Machine-learning estimates, not calculations

compound & functional & remark & work of separation [J/m²] \\
\hline
cubic HfB$_{12}$(100)/rock-salt KI(100) & ML-predicted r2SCAN+rVV10 & this method failed a lab check: work of separation & 0.5 \\